| compound | space group | functional | avg. Im ε_inter for λ from 800 to 2500 nm |
|---|---|---|---|
| tetragonal Ca2Pt4RhSn3 intermetallic | P-4m2, No. 115 | ML-r2SCAN | 42 |
| orthorhombic Cu8Ir2RhAu intermetallic | Cmcm, No. 63 | ML-r2SCAN | 55 |
| tetragonal Nb2MoIr intermetallic | P4/mmm, No. 123 | ML-r2SCAN | 42 |
| monoclinic Sc2SnGe (scandium tin germanide) | P2_1/m, No. 11 | ML-r2SCAN | 21 |